Surrogate-model predictions

beta-Ga2O3 (C2/m), Si-on-Ga substitution adjacent to one B atom in place of a host Ga atom / ML-predicted HSE06 / fixed-charge binding energy for B_Ga(+1) + Si_Ga(+1) → B_Ga–Si_Ga(+2) -0.13 eV
zinc-blende CdTe, Cu_Cd–V_Cd pair [-1] / ML-r2SCAN / diffusion barrier 1.33 eV
w-AlN, Li on Al's site next to P on N's site / estimated HSE06 (remark: shallow levels aren't counted) / transition level for +4/+3 relative to the VBM 0.81 eV
zinc-blende ZnTe, F_Te-Ti_Zn complex / ML-HSE06 (remark: shallow levels aren't counted) / energy of the +1/-1 transition above the valence band top 1.57 eV
bixbyite Sc2O3, W on the Sc sublattice next to Nb at a site normally held by Sc / estimated HSE06 (remark: shallow levels aren't counted) / thermodynamic +3/+2 level above the valence band 3.42 eV
BeO (P63mc), 0 state of mobile interstitial W, wurtzite / ML-estimated r2SCAN / hopping barrier for long-range diffusion 1.82 eV
ZrSiO4 (I41/amd), P occupying one O site and a single Y atom replacing Zr side by side / estimated HSE06 / energy released by the reaction P_O(+1) + Y_Zr(-1) → P_O–Y_Zr(0) 0.5 eV
4H-SiC (P63mc), Pt-on-C substitution next to a single Sc atom replacing Si / surrogate HSE06 / association energy for Pt_C(+2) + Sc_Si(-1) → Pt_C–Sc_Si(+1) 1.77 eV
Al2O3 (C2/m), diffusing Mo interstitials carrying total charge +6, θ-phase / ML-estimated r2SCAN / migration enthalpy 2.62 eV
C (Fd-3m), nearest-neighbour pair of an interstitial Mn atom and a single Sn atom replacing C / estimated HSE06 / fixed-charge binding energy (q = +2) 0.63 eV
germanium, single C atom replacing Ge paired with substitutional Sb on the Ge site at nearest-neighbour distance / surrogate HSE06 / energy lowering upon pairing, C_Ge(0) + Sb_Ge(+1) + 2 e⁻ → C_Ge–Sb_Ge(-1) 0.13 eV
monoclinic HfO2, Lu occupying one Hf site directly beside the C_Hf substitutional defect / ML-estimated HSE06 / binding energy (positive if they attract) (between neutral defects) 1.08 eV
wurtzite GaN, Cd_Ga-Na_Ga pair / estimated HSE06 (remark: shallow levels aren't counted) / transition level above valence band (-2/-3) 1.93 eV
rutile TiO2, F on the O sublattice and one Cu atom in an interstitial position on neighbouring sites / ML-estimated HSE06 (remark: shallow levels aren't counted) / transition level above valence band (+3/+2) 1.59 eV
zinc-blende GaAs, Ba on Ga's site next to Mn on Ga's site / ML-predicted HSE06 / neutral complex dissociation energy 0.44 eV
zircon-type HfSiO4, nearest-neighbor pair of a Si atom occupying an O site and Se substituting for O / ML-HSE06 / charge-neutral pair binding energy 1.39 eV
cuprite Cu2O, C_int in the -2 charge state / surrogate r2SCAN / migration energy 1.17 eV
bixbyite In2O3, 1NN complex of a vacant In site with an interstitial O atom / ML-estimated HSE06 / charge-conserving binding energy for v_In(0) + O_i(+1) → v_In–O_i(+1) 2 eV
SiGe, ordered as zinc blende (the real alloy is random), missing silicon atom paired with a Li_i interstitial / ML-HSE06 (remark: shallow levels aren't counted) / location of ε(-1/-2) above the valence band edge 0.68 eV
α-quartz SiO2 (P3221), S_O substitutional defect adjacent to Cd at a site normally held by Si / ML-predicted HSE06 / neutral-state association energy 3.96 eV
BN (F-43m), arsenic replacing a nitrogen atom next to a fluorine atom at an interstitial site / surrogate HSE06 / binding energy for As_N(+2) + F_i(+1) → As_N–F_i(+3) 1.69 eV
m-ZrO2, P replacing an O atom next to a Zn atom occupying a Zr site / ML-HSE06 (remark: shallow levels aren't counted) / thermodynamic charge transition level (+1/-3) from the valence band 3.2 eV
silicon, Be on Si's site next to a vacancy of Si / estimated HSE06 / binding energy with the Fermi level at the valence band's top 2.15 eV
beta-Si3N4, Te replacing a N atom paired with a Fe interstitial / ML-estimated HSE06 / neutral binding energy 0.98 eV